Estimates only: a machine-learned model predicted what each named method would give, and no value below is a calculation or measurement. Some random noise has been added.

This section concerns the nearest-neighbour pair of one Au atom adsorbed on the sheet and an adsorbed Cu atom in monolayer MoTe2, whose binding energy (drop in energy from two distant neutral defects to one neutral pair) in surrogate HSE06 is 1.1 eV.
Within the surrogate HSE06 approximation, the pair binding energy (neutral charge states, negative if unbound) for an extra Au atom between lattice sites in the first coordination shell of F at a site normally held by O in CeO2 takes the value 2.12 eV.
The surrogate HSE06 defect-defect binding energy for ZnS (F-43m) with a single Cu interstitial sitting right next to an interstitial Fe atom (remark: all defects neutral) is about 0.6 eV.
With the surrogate HSE06 functional, the pair stabilization energy (energy saved by combining two neutral defects into a neutral complex) for HfSiO4 with substitutional In on the Hf site sitting right next to one Sc atom in an interstitial position works out to 6.89 eV.
Evaluating the defect-defect binding energy for one Li atom in an interstitial position with the Ca-on-Zn substitution as its nearest neighbour in ZnS (remark: all defects neutral) with surrogate HSE06 gives 0.8 eV.
Within surrogate HSE06, the pair binding strength (energy by which the neutral pair lies below its separate neutral constituents) for interstitial Cl in the first coordination shell of the Sb_Ce substitutional defect in CeO2 comes to 3.0 eV.
Surrogate HSE06 predicts the binding energy (drop in energy from two distant neutral defects to one neutral pair) for substitutional Nb on the Hf site paired with Au on the Hf sublattice at nearest-neighbour distance in HfO2 (Pca21) to be 4.0 eV.
Property: pair binding energy (neutral charge states, negative if unbound); system: P on the Ti sublattice directly beside an extra C atom between lattice sites in anatase TiO2; surrogate HSE06 value: 3.19 eV.
Estimated defect-pair binding energy (all species neutral, positive for attraction) for one Y atom in place of a host Mg atom in the first coordination shell of a single Cl atom replacing O in rock-salt MgO (surrogate HSE06): 0.0 eV.
Surrogate HSE06 predicts the defect-pair binding energy for the nearest-neighbour configuration of interstitial Pd and an empty B lattice site in bulk hexagonal BN (remark: all defects neutral) to be about 6.7 eV.
Note on Fe at an interstitial site as a nearest neighbour of one S atom in place of a host N atom in wurtzite GaN: binding energy (neutral pair relative to its separate neutral parts, positive if bound) with surrogate HSE06 is 0.3 eV.
When the first-neighbour pair formed by the Mg_Cu substitutional defect and the Mo interstitial in cuprite Cu2O is treated with surrogate HSE06, the neutral binding energy (referenced to the two isolated neutral defects, positive if pairing is favoured) is about 1.47 eV.
Here the binding energy (separated minus paired, all defects neutral) for a vacancy left by a missing Mo atom next to Ti occupying one Mo site in monolayer MoSe2 is given by surrogate HSE06 as 1.1 eV.
Method: surrogate HSE06; property: neutral-state binding energy; structure: the Cu interstitial in the first coordination shell of one Br atom in place of a host As atom in BAs (F-43m); value: 0.7 eV.
Using surrogate HSE06, we find that the association energy (energy released on pairing, with all species neutral) for In occupying one Ti site as a nearest neighbour of one C atom in place of a host O atom in tetragonal SrTiO3 is -0.1 eV.
Estimated defect-pair binding energy (all species neutral, positive for attraction) for the Te_S substitutional defect and Mo on the W sublattice side by side in bulk 2H-WS2 (surrogate HSE06): 0.5 eV.
Using surrogate HSE06, we find that the neutral complex binding energy for an extra vanadium atom on the monolayer directly beside Ni on the W sublattice in monolayer WSe2 is about 4.08 eV.
